According to ML-r2SCAN+rVV10, Ca3BiP (space group Pnma) has a bulk modulus B of 39.6 GPa.
According to ML-r2SCAN meta-GGA, RhIrAs (space group P-62m) has a bulk modulus B of 244 GPa.
According to ML-GGA-PBEsol, Pd₇YGe₂ (space group I4/mmm) has a bulk modulus B of 157 GPa.
According to ML-r2SCAN+rVV10, Ba3AuI5 (space group Pnma) has a bulk modulus B of 22.3 GPa.
According to ML-r2SCAN meta-GGA, Hg₂Cd₂Zn₄Te₆SeS (space group P-1) has a bulk modulus B of 46.7 GPa.
At the ML-r2SCAN meta-GGA level, LiZn2SnO4 (space group I-42m) shows a bulk modulus B of 98 GPa.
At the ML-r2SCAN+rVV10 level, AlCd₂AgSe₄ (space group P-3m1) shows a bulk modulus B of 55 GPa.
At the ML-r2SCAN meta-GGA level, Zn₄Li₁₃As₇ (space group R3m) shows a bulk modulus B of 48.0 GPa.
At the ML-r2SCAN meta-GGA level, PdTi₆Sb₂ (space group P-62m) shows a bulk modulus B of 125 GPa.
At the ML-r2SCAN+rVV10 level, MgBaSrGeSiO₇ (space group P2₁) shows a bulk modulus B of 86 GPa.
At the ML-r2SCAN meta-GGA level, Cu₂SeCl (space group I-42d) shows a bulk modulus B of 60 GPa.
According to ML-r2SCAN meta-GGA, V₈Ti₃Hf₆Li₄O₄₀ (space group P-1) has a bulk modulus B of 85 GPa.
At the ML-r2SCAN+U level, Sr3WO6 (space group P-42m) shows a bulk modulus B of 98 GPa.
According to ML-r2SCAN meta-GGA, Ga₈RuY₂ (space group P4/mmm) has a bulk modulus B of 87 GPa.
According to ML-r2SCAN meta-GGA, Cu₄VMnZr₃Se₁₀ (space group P-3m1) has a bulk modulus B of 71 GPa.
At the ML-r2SCAN+rVV10 level, PdO₂Cl₂ (space group P-1) shows a bulk modulus B of 19.9 GPa.
At the ML-r2SCAN meta-GGA level, Sc2Ti2N3 (space group R-3m) shows a bulk modulus B of 192 GPa.
At the ML-r2SCAN meta-GGA level, SrYZr3Al2Ru (space group Pm) shows a bulk modulus B of 68 GPa.
According to ML-r2SCAN+rVV10, Ba₂H₄O (space group P2₁/m) has a bulk modulus B of 32.8 GPa.
At the ML-r2SCAN+rVV10 level, BeMgCs₂Br₆ (space group Fm-3m) shows a bulk modulus B of 27.1 GPa.
At the ML-r2SCAN+rVV10 level, NiSnO3 (space group P63/mmc) shows a bulk modulus B of 186 GPa.
According to ML-r2SCAN+U, SeTi3Sb2(PO4)6 (space group P1) has a bulk modulus B of 51.5 GPa.
According to ML-r2SCAN+rVV10, K2Zn2Te3 (space group C2/c) has a bulk modulus B of 25.6 GPa.
At the ML-r2SCAN meta-GGA level, CaTa₂O₁₁N₂ (space group C2/c) shows a bulk modulus B of 46.6 GPa.
At the ML-r2SCAN meta-GGA level, NiLi₂Ge₂ (space group I4₁/amd) shows a bulk modulus B of 71 GPa.
According to ML-r2SCAN meta-GGA, AlRhP (space group P2₁/c) has a bulk modulus B of 153 GPa.
At the ML-r2SCAN meta-GGA level, Al₂BaSiO₆ (space group P2₁/c) shows a bulk modulus B of 76 GPa.
According to ML-r2SCAN+rVV10, CdSr₃B₈S₁₆ (space group P2) has a bulk modulus B of 53 GPa.
At the ML-r2SCAN+rVV10 level, CsTlZn2Cl8 (space group R-3) shows a bulk modulus B of 16.5 GPa.
According to ML-r2SCAN meta-GGA, Al₄MoNb₂Ta (space group P2₁/m) has a bulk modulus B of 163 GPa.
At the ML-r2SCAN+rVV10 level, Ni₄KAs₃ (space group P4/mmm) shows a bulk modulus B of 67 GPa.
At the ML-r2SCAN meta-GGA level, Mn₅As (space group P4/mmm) shows a bulk modulus B of 71 GPa.